Machine-learning estimates (not simulated directly)

Crystal	Space group	Case	Theory	CBM effective mass [m0]
Rb4YAc3O8	R-3m	-	ML-DFT-r2SCAN	0.49
CdGe10N2H8I2	Cmmm	-	ML-r2SCAN+rVV10	0.30
W2O3(NO4)2	P21/m	-	ML-DFT-r2SCAN	4.2
BeBSiN3	P21	-	ML-DFT-r2SCAN	0.70
ScIn2GaO6	R3	-	ML-r2SCAN+U	0.31
NiCdTiO4	Pnma	carriers: electrons	ML-HSE06 with spin-orbit coupling where it matters	0.89
SrCa2Si3O9	P212121	-	ML-DFT-r2SCAN	0.49
Na5CsCl6	R-3m	-	ML-DFT-r2SCAN	0.42
Sr2CuO2FBr	I4mm	-	ML-r2SCAN+rVV10	1.05
BaSrNb4O12	P4/mmm	-	ML-DFT-r2SCAN	0.48
NiGa2GeO6	C2/c	-	ML-r2SCAN+U	0.30
Rb3Ir3Pb2F19	C2/c	-	ML-DFT-r2SCAN	38
K2NaLiS2	Ibam	-	ML-DFT-r2SCAN	0.35
LiFeSnF8	I-4	-	ML-r2SCAN+U	41
C4H10CuN2O4	C2/m	-	ML-r2SCAN+rVV10	27.1
Tl2InBS4	I-4	-	ML-DFT-r2SCAN	0.59